Predictions of a model fitted to DFT for materials that may not exist (not simulated directly)

When AlAs0.625Sb0.375/InP0.875Sb0.125 on In0.8125Ga0.1875As0.3125P0.6875(110) is calculated with ML-HSE06 + SOC (remark: this method failed a lab check), the VBM of AlAs$_{0.625}$Sb$_{0.375}$ relative to InP$_{0.875}$Sb$_{0.125}$ is 0.0 eV.

When a Ru(10$\bar{1}$0) contact to GaSe monolayer is calculated with ML-r2SCAN+rVV10, the work of adhesion W$_{adh}$ for rigid separation is 1.2 J/m².

When cubic HfO$_{2}$(110) on NbFeSb(110) is calculated with ML-r2SCAN+rVV10 with HSE06 band edges, the VBM of HfO$_{2}$ relative to NbFeSb is -3.3 eV.

We ran ML-r2SCAN+rVV10 with HSE06 band edges on a NdSe(100) contact on Sm$_{2}$O$_{2}$Se(01$\bar{1}$1) (remark: this method failed a lab check; 4f levels left out) and found that its Schottky barrier to the conduction band is 0.5 eV.

We ran ML-r2SCAN on KLi3GeO4 in I41/a and found that its conduction-band effective mass is 0.5 m0.

When C$_{8}$H$_{13}$F$_{2}$N$_{3}$O$_{3}$S in P2$_{1}$ is calculated with ML-r2SCAN+rVV10, the hole effective mass m$_{p}$* is 10 m0.

We ran ML-r2SCAN on HfZn2 on Si(001) and found that its interface energy per unit area is 0.5 J/m².

We ran ML-r2SCAN+rVV10 on the (021) surface of Ca9Bi2Te6 in P21/c and found that its surface energy is 0.6 J/m².

We ran ML-r2SCAN on PdRuScV in Cmc2$_{1}$ and found that its bulk elastic modulus is 160 GPa.

When amorphous Si-Ti-O-N (cation ratio Si:Ti = 51:49, N/(N+O) = 0.17) is calculated with ML-HSE06 (remark: a learned potential made the glass), the estimated gap with tail states is 3.3 eV.

We ran ML-HSE06 on AuGaSe$_{2}$ in Pna2$_{1}$ and found that its ion-clamped dielectric constant is 7.8.

When Pnnm OsAs2(101) on Pnma K2SO4(010) is calculated with ML-r2SCAN+rVV10 (remark: this method failed a lab check), the interface separation energy is 0.5 J/m².

When the (20$\bar{1}$) facet of N$_{3}$PTi$_{4}$ in C2/m is calculated with ML-r2SCAN, the E$_{vac}$ − E$_{F}$ is 3.4 eV.

We ran ML-r2SCAN on Al$_{2}$CuGa$_{2}$NdO$_{9}$ in P$\bar{3}$c1 and found that its formation enthalpy is -2.5 eV atom⁻¹.

We ran ML-r2SCAN on a dilute Ru solute in scandium in P6$_{3}$/mmc and found that its solution enthalpy referenced to the pure solute element is -0.3 eV.

When a film of BaWO$_{4}$(001) on InP(100) is calculated with ML-r2SCAN+rVV10 (remark: this method failed a lab check), the interface separation energy is 0.8 J/m².